Machine-learning estimates, not calculations

## Ta5Ge3 (110)/SiO2 (100) [P41212] junction
surrogate r²SCAN+rVV10 results
remark: this method failed a lab check: work of separation
work of separation: 2.9 J/m²

## In (101)/PrOBr (001) junction
surrogate r²SCAN+rVV10 results
remark: this method failed a lab check: work of separation
work of separation: 0.24 J/m²

## I4/mcm Co2B(101) on Cmcm BaPd(010)
surrogate r²SCAN+rVV10 results
work of separation: 1.89 J/m²

## NbP (103)/MoP2 (111) junction
surrogate r²SCAN+rVV10 results
work of separation: 1.97 J/m²

## cubic HfO2 (111)/TbPO4 (100) junction
surrogate r²SCAN+rVV10 results
work of separation: 1.39 J/m²

## K (100)/Na2PtO2 (001) junction
surrogate r²SCAN+rVV10 results
remark: this method failed a lab check: work of separation
work of separation: 0.41 J/m²

## FePt (100)/V2C (111) junction
surrogate r²SCAN+rVV10 results
work of separation: 4.89 J/m²

## PtTe (0001)/NbAu2 (11-20) junction
surrogate r²SCAN+rVV10 results
work of separation: 1.68 J/m²

## P6/mmm YSi2(11-20) on I4/mmm Sr4As2O(110)
surrogate r²SCAN+rVV10 results
remark: this method failed a lab check: work of separation
work of separation: 0.62 J/m²

## KErS2 (0001)/MgAl2Se4 (0001) junction
surrogate r²SCAN+rVV10 results
work of separation: 0.21 J/m²

## P-62m Pt2Ge(10-10) on Fm-3m Pt(100)
surrogate r²SCAN+rVV10 results
work of separation: 3.92 J/m²

## TbPO4 (100)/CuInO2 (01-12) junction
surrogate r²SCAN+rVV10 results
work of separation: 1.26 J/m²

## P4/mmm FePt(001) on P-3m1 Ag2F(10-10)
surrogate r²SCAN+rVV10 results
work of separation: 2.27 J/m²

## Lu (0001)/LaSe (100) junction
surrogate r²SCAN+rVV10 results
work of separation: 1.48 J/m²

## Re (0001) on a SiO2 (001) (α-cristobalite type) substrate
surrogate r²SCAN+rVV10 results
remark: this method failed a lab check: a work of adhesion's change between two substrates
work of separation: 2.58 J/m²

## Rh2P (110)/MgTe (11-20) junction
surrogate r²SCAN+rVV10 results
remark: this method failed a lab check: work of separation
work of separation: 1.09 J/m²

## YbIn (110)/NbAs (103) junction
surrogate r²SCAN+rVV10 results
work of separation: 1.87 J/m²

## Cu15Si4 (100)/Ti3AlC (100) junction
surrogate r²SCAN+rVV10 results
work of separation: 3.1 J/m²

## Nb (110)/hexagonal GaN (10-10) junction
surrogate r²SCAN+rVV10 results
remark: this method failed a lab check: work of separation
work of separation: 3.17 J/m²

## Pm-3m LaPb3(111) on P63/mmc NiAs(10-11)
surrogate r²SCAN+rVV10 results
work of separation: 1.87 J/m²

## RuSb2 (101)/CdTe (100) junction
surrogate r²SCAN+rVV10 results
work of separation: 0.89 J/m²

## P42/mnm MoO2(001) on Fm-3m NaF(100)
surrogate r²SCAN+rVV10 results
remark: this method failed a lab check: work of separation
work of separation: 0.8 J/m²

## Li (110) on a Ti-ended tetragonal perovskite-type PbTiO3 (100) substrate
surrogate r²SCAN+rVV10 results
remark: this method failed a lab check: a work of adhesion's change between two substrates
work of separation: 1.98 J/m²

## Hf5Al3N (10-10)/Ag2O (110) junction
surrogate r²SCAN+rVV10 results
remark: this method failed a lab check: work of separation
work of separation: 4.92 J/m²